Estimates for ideal, clean interfaces

Q: What does ML-r2SCAN+rVV10 give for bcc Cr(110) covered by FeB-type ZrGe(001)?
A: The work of separation is 2.9 J/m2.